# ML estimates for possibly hypothetical materials (not simulated directly)

compound & symmetry & functional & Poisson's coefficient ν \\
\hline
Au$_2$FeIr$_9$ & P4/mmm, No. 123 & ML-r²SCAN & 0.314 \\
SrNiCuPt & R3m & ML-r²SCAN & 0.320 \\